Formula	Theory	Remark	Hole barrier from In0.25Ga0.75P into AlAs0.0625P0.9375 [eV]
In0.25Ga0.75P–AlAs0.0625P0.9375 heterointerface, strained to AlAs0.4375P0.5625 (001)	ML-HSE06+SOC	this method failed a lab check	0.51